Task: estimate the ML-r²SCAN, quasi-harmonic to first order result for Yb2IrGe2 (P21).
Answer: average linear CTE at room temperature (r2SCAN) 11.2 ppm/°C

Q: What does ML-r2SCAN give for orthorhombic CsLa2CuO4 (cesium lanthanum copper oxide) (Cmcm)?
A: The mean κ_lat at room temperature with no phonon–isotope scattering (r2SCAN phonon BTE) is 2.82 W/m-K.

Q: What does ML-r²SCAN+rVV10 give for amorphous S55Te45 (remark: a learned potential made the glass)?
A: The density is 4.09 g/cc.

Q: What does ML-r2SCAN give for orthorhombic LaAuO2 (lanthanum gold oxide) (Immm)?
A: The average electron effective mass is 0.55 m_0.

Q: What does an ML model of the study of a defect (r²SCAN, against HSE06's band edges) give for selenium-site antimony in tetragonal MgBe3Se4 (magnesium beryllium selenide) (P-4m2) (remark: further charges may be stable)?
A: The ΔHf of the defect at EF = E_VBM + Eg/2 in its most favorable growth limit is 1.39 eV.

Q: What does ML-r²SCAN+rVV10 with HSE06 band edges give for Cmc21 Ag2GeS3(100) on P4/nmm LaOBr(001)?
A: The valence-band offset (Ag2GeS3 minus LaOBr) is 1.70 eV.

Q: What does ML-r²SCAN with HSE06 band edges give for Ti5Sn3 on 6H-SiC(0001) (remark: this method failed a lab check)?
A: The electron Schottky barrier is 0.68 eV.

Q: What does ML-r2SCAN give for the interface between crystalline PtVN2 and HfO2, with 4.5 interfacial O atoms per nm² (remark: a learned potential made the glass; this method failed a lab check)?
A: The metal gate effective work function is 5.33 eV.